Surrogate-model predictions for materials that may not exist (not simulated directly).

We ran ML-r2SCAN+rVV10 shifted to the HSE06 gap on Rb3Y3HfS8 [No. 166] and found that its birefringence value (Δn) at λ = 589 nm is 0.16.
When YBV2O8 [No. 119] is calculated with ML-r2SCAN shifted to the HSE06 gap with spin–orbit coupling, the birefringence value (Δn) at λ = 589 nm is 0.16.
We ran ML-r2SCAN+U shifted to the HSE06 gap on CoScTeO6 [No. 102] and found that its birefringence value (Δn) at λ = 589 nm is 0.14.
We ran ML-r2SCAN+rVV10 shifted to the HSE06 gap on C7H14ClN10O6Sm [No. 2] and found that its birefringence value (Δn) at λ = 589 nm is 0.24.
When BaK2ZnSe4 [No. 23] is calculated with ML-r2SCAN+rVV10 shifted to the HSE06 gap, the birefringence value (Δn) at λ = 589 nm is 0.7.
We ran ML-r2SCAN shifted to the HSE06 gap on BaCd2F6 [No. 136] and found that its birefringence value (Δn) at λ = 589 nm is 0.016.
We ran ML-r2SCAN shifted to the HSE06 gap with spin–orbit coupling on RaAlF5 [No. 163] and found that its birefringence value (Δn) at λ = 589 nm is 0.006.
We ran ML-r2SCAN shifted to the HSE06 gap on Ba2Ca3Se3S2O20 [P63mc] and found that its birefringence value (Δn) at λ = 589 nm is 0.017.
When Si3MnO6 [No. 58] is calculated with ML-r2SCAN shifted to the HSE06 gap, the birefringence value (Δn) at λ = 589 nm is 0.021.
When MgV4O9 [No. 85] is calculated with ML-r2SCAN shifted to the HSE06 gap, the birefringence value (Δn) at λ = 589 nm is 0.13.
We ran ML-r2SCAN shifted to the HSE06 gap on Ba3Sr3MgF14 [No. 163] and found that its birefringence value (Δn) at λ = 589 nm is 0.005.
We ran ML-r2SCAN+rVV10 shifted to the HSE06 gap on Sn4H10TeS2Br4 [No. 1] and found that its birefringence value (Δn) at λ = 589 nm is 0.23.
We ran ML-r2SCAN+rVV10 shifted to the HSE06 gap on Rb5SrAg3I10 [No. 49] and found that its birefringence value (Δn) at λ = 589 nm is 0.021.
When Hg(NH3)2Cl2 [No. 67] is calculated with ML-r2SCAN+rVV10 shifted to the HSE06 gap, the birefringence value (Δn) at λ = 589 nm is 0.11.
When Zr2TeH2SeI2 [No. 38] is calculated with ML-r2SCAN+rVV10 shifted to the HSE06 gap, the birefringence value (Δn) at λ = 589 nm is 0.6.
We ran ML-r2SCAN+rVV10 shifted to the HSE06 gap on Sn2GeBr6 [No. 162] and found that its birefringence value (Δn) at λ = 589 nm is 0.11.
When Sr2Ca3SnAsP3 [No. 143] is calculated with ML-r2SCAN+rVV10 shifted to the HSE06 gap, the birefringence value (Δn) at λ = 589 nm is 0.6.
We ran ML-r2SCAN+U shifted to the HSE06 gap on Rb3Ca2TaO6 [No. 12] and found that its birefringence value (Δn) at λ = 589 nm is 0.04.
We ran ML-r2SCAN+rVV10 shifted to the HSE06 gap on Sr2ScO3Br [No. 129] and found that its birefringence value (Δn) at λ = 589 nm is 0.017.
When Ca4NiO6 [No. 167] is calculated with ML-r2SCAN+U shifted to the HSE06 gap, the birefringence value (Δn) at λ = 589 nm is 0.03.
When InNb2F11 [No. 72] is calculated with ML-r2SCAN shifted to the HSE06 gap, the birefringence value (Δn) at λ = 589 nm is 0.07.
When Li3Y3InPdF18 [No. 15] is calculated with ML-r2SCAN shifted to the HSE06 gap, the birefringence value (Δn) at λ = 589 nm is 0.06.
We ran ML-r2SCAN shifted to the HSE06 gap on SmCr2O6(IO3) [No. 1] and found that its birefringence value (Δn) at λ = 589 nm is 0.18.
We ran ML-r2SCAN+rVV10 shifted to the HSE06 gap on Rb4Sn5S12 [No. 2] and found that its birefringence value (Δn) at λ = 589 nm is 0.09.
We ran ML-r2SCAN shifted to the HSE06 gap with spin–orbit coupling on ZrSi3GeTe3Se3O9 [No. 11] and found that its birefringence value (Δn) at λ = 589 nm is 0.8.
When K2TiO3 [P21/c] is calculated with ML-r2SCAN shifted to the HSE06 gap, the birefringence value (Δn) at λ = 589 nm is 0.08.
We ran ML-r2SCAN+rVV10 shifted to the HSE06 gap on BaDy2Se4 [No. 62] and found that its birefringence value (Δn) at λ = 589 nm is 0.07.
We ran ML-r2SCAN shifted to the HSE06 gap on GaB2CrS6 [C2/c] and found that its birefringence value (Δn) at λ = 589 nm is 0.3.
We ran ML-r2SCAN+rVV10 shifted to the HSE06 gap on Cs3K3Np2S8 [Imma] and found that its birefringence value (Δn) at λ = 589 nm is 0.5.
We ran ML-r2SCAN+U shifted to the HSE06 gap on BaCo2O4 [No. 59] and found that its birefringence value (Δn) at λ = 589 nm is 0.14.
We ran ML-r2SCAN shifted to the HSE06 gap on CaMnGe [No. 129] and found that its birefringence value (Δn) at λ = 589 nm is 0.6.
We ran ML-r2SCAN+rVV10 shifted to the HSE06 gap on Fr2Pt3S4 [No. 69] and found that its birefringence value (Δn) at λ = 589 nm is 0.18.